| crystal | space group | method | formation energy from the elements [eV per atom] |
|---|---|---|---|
| Ru2RhGa3 | P4/mmm, #123 | ML-DFT (r2SCAN) | -0.46 |